In₄GeSb₂S [I4̄2m], neutral V_In defect, In-rich; ML-r2SCAN+rVV10; defect formation energy 2.12 eV
calcium thorium oxide Ca₂ThO₃ [P6₃/mmc], neutral V_O defect, O-rich; ML-r2SCAN meta-GGA; defect formation energy 6.67 eV
intermetallic ScFe₂Ga [Fm3̄m], neutral V_Fe defect, Fe-rich; ML-r2SCAN meta-GGA; defect formation energy -0.02 eV
Sr3ScSn2O9 [P-3m1], neutral O vacancy, O-rich; ML-r2SCAN meta-GGA; defect formation energy -0.09 eV
Sc3MgIn4 [P4/mmm], neutral In vacancy, In-rich; ML-r2SCAN meta-GGA; defect formation energy 1.52 eV
cesium neodymium cadmium telluride CsNdCdTe₃ [Cmcm], neutral V_Te defect, Te-rich; ML-r2SCAN meta-GGA; defect formation energy 2.47 eV
Sc₂Ge₂O₇ [C2/m], neutral V_O defect, O-rich; ML-HSE06 hybrid DFT; defect formation energy 3.26 eV
calcium scandium zirconium oxide Ca₄Sc₇ZrO₁₆ [Pmc2₁], neutral V_O defect, O-rich; ML-r2SCAN meta-GGA; defect formation energy 6.71 eV
iron aluminum silicide Fe₄AlSi₃ [P4/mmm], neutral V_Fe defect, Fe-rich; ML-r2SCAN meta-GGA; defect formation energy 1.11 eV
intermetallic La₂CuGa₃ [P6̄m2], neutral V_Ga defect, Ga-rich; ML-r2SCAN meta-GGA; defect formation energy 1.84 eV
CuGa17N18 [Cm], neutral N vacancy, N-rich; ML-r2SCAN meta-GGA; defect formation energy 0.71 eV
magnesium iron oxide Mg₄FeO₅ [P4/n], neutral V_Fe defect, Fe-rich; ML-r2SCAN meta-GGA; defect formation energy 1.16 eV
VBeAg₅SiO₈ [P4̄2m], neutral Va_O defect, O-rich; ML-r2SCAN meta-GGA; defect formation energy 2.90 eV
cesium samarium sulfide CsSmS₂ [P6₃/mmc], neutral V_S defect, S-rich; ML-r2SCAN+rVV10; defect formation energy 5.07 eV
intermetallic Mg₂GaIr₅Zr₂ [P4/mbm], neutral V_Ir defect, Ir-rich; ML-r2SCAN meta-GGA; defect formation energy 1.42 eV
Cu₂Si₂HgGeSe₇ [Pmn2₁], neutral V_Cu defect, Cu-rich; ML-r2SCAN+rVV10; defect formation energy 0.41 eV
silver tantalum oxide Ag₇Ta₈O₂₄ [R3], neutral V_O defect, O-rich; ML-r2SCAN meta-GGA; defect formation energy 0.72 eV
titanium nickel gallium nitride Ti₃NiGa₂N [Fd3̄m], neutral V_N defect, N-rich; ML-r2SCAN meta-GGA; defect formation energy 4.48 eV
Mn5Si3 [P63/mcm], neutral Mn vacancy, Mn-rich; ML-r2SCAN meta-GGA; defect formation energy 1.52 eV
rubidium copper zirconium telluride RbCuZrTe₃ [Cmcm], neutral V_Rb defect, Rb-rich; ML-r2SCAN+rVV10; defect formation energy 2.25 eV
CoH₁₈C₂₂SN₄O₁₀ [P1̄], neutral V_O defect, O-rich; ML-r2SCAN meta-GGA; defect formation energy 2.60 eV
copper magnesium nickel oxide CuMg₁₅Ni₁₆O₃₂ [I4/mmm], neutral V_O defect, O-rich; ML-r2SCAN meta-GGA; defect formation energy 4.16 eV
GaMgSe2 [R-3m], neutral Se vacancy, Se-rich; ML-r2SCAN+rVV10; defect formation energy 2.30 eV
AlIr3 [Pm-3m], neutral Al vacancy, Al-rich; ML-r2SCAN meta-GGA; defect formation energy 3.44 eV
scandium lutetium oxide ScLuO₃ [C2/c], neutral V_Lu defect, Lu-rich; ML-r2SCAN meta-GGA; defect formation energy 13.65 eV
rubidium vanadium nitride RbVN₂ [Pbca], neutral Va_N defect, N-rich; ML-r2SCAN meta-GGA; defect formation energy 2.89 eV
Nb2AuC [P63/mmc], neutral Nb vacancy, Nb-rich; ML-r2SCAN meta-GGA; defect formation energy 3.01 eV
silver titanium chromium oxide Ag₂TiCrO₆ [R3], neutral V_O defect, O-rich; ML-HSE06 hybrid DFT; defect formation energy 1.19 eV
zirconium selenide Zr₅Se₄ [I4/m], neutral V_Se defect, Se-rich; ML-r2SCAN meta-GGA; defect formation energy 4.16 eV
chromium arsenide CrAs [Cmcm], neutral V_Cr defect, Cr-rich; ML-r2SCAN meta-GGA; defect formation energy 1.42 eV
Nb2Al3 [Fdd2], neutral Nb vacancy, Nb-rich; ML-r2SCAN meta-GGA; defect formation energy 2.39 eV
Cr3Zn2N [P4132], neutral N vacancy, N-rich; ML-r2SCAN meta-GGA; defect formation energy 2.59 eV